crystal	symmetry	method	result
ErAl$_{7}$Zn$_{7}$Sn$_{4}$Rh$_{2}$	R$\bar{3}$m, no. 166	ML-DFT (r2SCAN)	⟨ε$_{2}$^inter⟩ (800–2500 nm) 47
Nb$_{5}$Ru$_{6}$Cu	P$\bar{6}$, no. 174	ML-DFT (r2SCAN)	energy width ΔE of the hyperbolic window 0.00 eV
In$_{3}$PTe$_{2}$Se	Pmn2$_{1}$, no. 31	ML-r²SCAN+rVV10	single-crystal elastic constant C44 21 GPa
SrBe$_{2}$Ge$_{2}$O$_{7}$	Pnma, no. 62	ML-r²SCAN+SOC	spin-splitting coefficient α$_{CB}$ 0.000 eV Å